Estimated by a model fitted to DFT

Crystal	Symmetry	System	Method	Result
wurtzite GaN	P63mc	Sn on Ga's site next to interstitial C	surrogate DFT-HSE06	binding energy (positive if they attract) (Sn_Ga(+1) + C_i(+1) → Sn_Ga–C_i(+2)) -0.65 eV
monoclinic Ga₂O₃	-	complex of a Ga-on-O antisite defect and a Ga-on-O antisite defect	estimated DFT-HSE06	binding energy (positive if they attract) (Fermi level at mid-gap) 0.47 eV